Estimated by a model fitted to DFT

crystal, functional, remark, work per unit area to separate the interface into two free surfaces [J/m²]
LaOF(001) on cubic CdS(110), surrogate r2SCAN+rVV10, -, 0.75
TiS2(0001) on BaHfN2(001), surrogate r2SCAN+rVV10, -, 0.97
Mg(0001) on Ag(111), surrogate r2SCAN+rVV10, -, 1.81
Fd-3m Ti2C(100) on F-43m HfPdSn(100), surrogate r2SCAN+rVV10, this method failed a lab check: work of separation, 3.03